Values estimated by a neural network for possibly hypothetical materials (not simulated directly):

PbZr0.75Ti0.25O3–SrZr0.25Hf0.75O3 heterointerface, (001) orientation, at the in-plane lattice constant of LaInO3 by an ML model of a dielectric-dependent hybrid + SOC (remark: this method failed a lab check) → CBO (SrZr0.25Hf0.75O3 relative to PbZr0.75Ti0.25O3) 1.72 eV